Machine-learning estimates, not calculations

ML-estimated r2SCAN+rVV10 run on Cmc21 MoP2(010) on Fm-3m Pd(100) finished: work per unit area to separate the interface into two free surfaces = 3.57 J m-2
ML-estimated r2SCAN+rVV10 run on zirconium carbide (100)/cubic boron nitride (110) interface (remark: this method failed a lab check: work of separation) finished: work per unit area to separate the interface into two free surfaces = 0.8 J m-2
ML-estimated r2SCAN+rVV10 run on rhenium(0001)/β-W(111) interface finished: work per unit area to separate the interface into two free surfaces = 5.73 J m-2
ML-estimated r2SCAN+rVV10 run on Ti3AlC(110)/zirconium monosilicide (001) interface finished: work per unit area to separate the interface into two free surfaces = 3.4 J m-2
ML-estimated r2SCAN+rVV10 run on V8N(110)/LaPb3(110) interface finished: work per unit area to separate the interface into two free surfaces = 2.46 J m-2
ML-estimated r2SCAN+rVV10 run on R-3m B13C2(01-12) on Imma BaAg2(011) finished: work per unit area to separate the interface into two free surfaces = 2.2 J m-2
ML-estimated r2SCAN+rVV10 run on tantalum triselenide (001)/nickel bromide (0001) interface (remark: this method failed a lab check: work of separation) finished: work per unit area to separate the interface into two free surfaces = 0.23 J m-2
ML-estimated r2SCAN+rVV10 run on Pnma GaO2H(100) on Pnma PbCl2(101) finished: work per unit area to separate the interface into two free surfaces = 0.44 J m-2
ML-estimated r2SCAN+rVV10 run on niobium(110)/rutile-type osmium dioxide (110) stack (remark: this method has passed no lab check, and failed one on pairs that react) finished: reversible work per unit area to separate the interface into two free surfaces = 4.31 J m-2
ML-estimated r2SCAN+rVV10 run on YGa2(11-20)/potassium(110) interface finished: work per unit area to separate the interface into two free surfaces = 0.95 J m-2
ML-estimated r2SCAN+rVV10 run on zinc chromite (111)/ScAlN2(100) [wurtzite (11-20)] interface finished: work per unit area to separate the interface into two free surfaces = 2.23 J m-2
ML-estimated r2SCAN+rVV10 run on platinum digermanide (110)/scandium monogermanide (010) interface finished: work per unit area to separate the interface into two free surfaces = 1.82 J m-2
ML-estimated r2SCAN+rVV10 run on P4/nmm ZrS(001) on P-3m1 CaMg2N2(0001) (remark: this method failed a lab check: work of separation) finished: work per unit area to separate the interface into two free surfaces = 0.58 J m-2
ML-estimated r2SCAN+rVV10 run on Fm-3m Au(111) on Fd-3m La2Zr2O7(110) (remark: this method failed a lab check: work of separation) finished: work per unit area to separate the interface into two free surfaces = 0.65 J m-2
ML-estimated r2SCAN+rVV10 run on nickel diantimonide (010)/cadmium cyanamide (01-12) interface (remark: this method failed a lab check: work of separation) finished: work per unit area to separate the interface into two free surfaces = 0.45 J m-2
ML-estimated r2SCAN+rVV10 run on LaGa2(10-11)/PtTe(0001) interface finished: work per unit area to separate the interface into two free surfaces = 1.14 J m-2
ML-estimated r2SCAN+rVV10 run on rhodium(001)/titanium disilicide (111) (C54 type) stack (remark: this method has passed no lab check, and failed one on pairs that react) finished: reversible work per unit area to separate the interface into two free surfaces = 5.27 J m-2
ML-estimated r2SCAN+rVV10 run on I4/mmm TaNi2(112) on P63/mmc GaSe(0001) (remark: this method failed a lab check: work of separation) finished: work per unit area to separate the interface into two free surfaces = 1.09 J m-2
ML-estimated r2SCAN+rVV10 run on Ta6S(001)/diniobium carbide (100) interface finished: work per unit area to separate the interface into two free surfaces = 5.1 J m-2
ML-estimated r2SCAN+rVV10 run on I4/mcm Co2B(110) on Pn-3m SiC2N4(100) (remark: this method failed a lab check: work of separation) finished: work per unit area to separate the interface into two free surfaces = 1.17 J m-2
ML-estimated r2SCAN+rVV10 run on ThNi2(0001)/calcium iodide (0001) interface (remark: this method failed a lab check: work of separation) finished: work per unit area to separate the interface into two free surfaces = 0.41 J m-2
ML-estimated r2SCAN+rVV10 run on palladium sulfide (110)/yttrium platinum antimonide (110) interface finished: work per unit area to separate the interface into two free surfaces = 1.75 J m-2
ML-estimated r2SCAN+rVV10 run on calcium selenide (100)/barium hydride (001) interface finished: work per unit area to separate the interface into two free surfaces = 0.51 J m-2
ML-estimated r2SCAN+rVV10 run on P63/mmc Ti2AlC(0001) on P63/mmc PtSn(10-10) finished: work per unit area to separate the interface into two free surfaces = 3.31 J m-2
ML-estimated r2SCAN+rVV10 run on Nb3Au(100)/tribarium silicate (112) interface (remark: this method failed a lab check: work of separation) finished: work per unit area to separate the interface into two free surfaces = 1.15 J m-2
ML-estimated r2SCAN+rVV10 run on ditantalum boride (001)/Mg3NF3(100) interface (remark: this method failed a lab check: work of separation) finished: work per unit area to separate the interface into two free surfaces = 1.75 J m-2
ML-estimated r2SCAN+rVV10 run on palladium ditelluride (0001)/YRh2(111) interface finished: work per unit area to separate the interface into two free surfaces = 2.49 J m-2
ML-estimated r2SCAN+rVV10 run on zirconium monogermanide (010)/ScRh3(100) interface finished: work per unit area to separate the interface into two free surfaces = 4.33 J m-2
ML-estimated r2SCAN+rVV10 run on potassium chloride (100)/dicalcium stannide (100) interface finished: work per unit area to separate the interface into two free surfaces = 0.38 J m-2
ML-estimated r2SCAN+rVV10 run on P-6m2 NbN(10-10) on C2/m As2Te3(100) (remark: this method failed a lab check: work of separation) finished: work per unit area to separate the interface into two free surfaces = 0.27 J m-2
ML-estimated r2SCAN+rVV10 run on palladium sulfide (110)/boron phosphide (110) interface finished: work per unit area to separate the interface into two free surfaces = 1.4 J m-2
ML-estimated r2SCAN+rVV10 run on arsenic(0001)/ZrPtGe(001) interface finished: work per unit area to separate the interface into two free surfaces = 1.33 J m-2